Learned estimates of DFT results for real and hypothetical materials

amorphous La96Sc4 oxynitride with 19% N
functional: ML-DFT (r2SCAN)
remark: a learned potential made the glass
total dielectric constant (electronic + ionic): 27.3

orthorhombic MgMnS₂(100) surface [Pna2₁]
functional: ML-DFT (r2SCAN)
surface energy σ: 0.62 J/m²